Learned estimates of DFT results for real and hypothetical materials

[ML-DFT-r2SCAN] orthorhombic LuHgO2 (Imma, #74): ΔE_f = -2.4 eV atom⁻¹
[ML-DFT-r2SCAN] tetragonal Hf2InO (I4/m, #87): electron-phonon resistivity at 300 K = 48 μΩ-cm
[ML-DFT-HSE06] monoclinic Ga17BiB8As26 (C2/c, #15): high-frequency dielectric constant = 12
[ML-r2SCAN+D3] amorphous Te87Ga7Se6 (remark: a learned potential made the glass): predicted E_g excluding tail states = 0.9 eV
[an ML model of the study of a defect (r2SCAN, against HSE06's band edges)] hexagonal ordered Ga0.25Al0.75N (P63mc, #186), Mo atom occupying a Ga lattice site (Mo_Ga) (remark: further charges may be stable): defect formation enthalpy at mid-gap E_F under the growth conditions most favourable to the defect = 2.4 eV
[ML-DFT-r2SCAN] tetragonal Al2Ge (P-4m2, #115), (110) surface: workfunction = 4.3 eV
[ML-r2SCAN+rVV10] Ba2MnAlTe5 (Cmc21), (100) surface: specific surface energy = 0.5 J m-2
[ML-r2SCAN+rVV10] orthorhombic TlAu2Br2I (Cmcm, #63): predicted band gap E_g = 2.0 eV
[ML-DFT-HSE06] trigonal Ag3V5O14 (P31m, #157): high-frequency dielectric constant = 5.4
[ML-RPBE] cubic V16S7 (I-43m, #217), (111) surface: ΔE_ads(CO) at the RPBE level = -2.5 eV
[ML-DFT-r2SCAN] Sr3W2O9 (R-3c), (10-11) surface: specific surface energy = 0.6 J m-2
[ML-r2SCAN+rVV10] rhombohedral Te (R-3m, #166), dilute Ga dopant: impurity solution energy relative to its pure element = -0.3 eV